ML-r²SCAN+rVV10 gives two-layer Mn(OH)2 (remark: this method failed a lab check) an interlayer separation energy of 0.568 J m-2.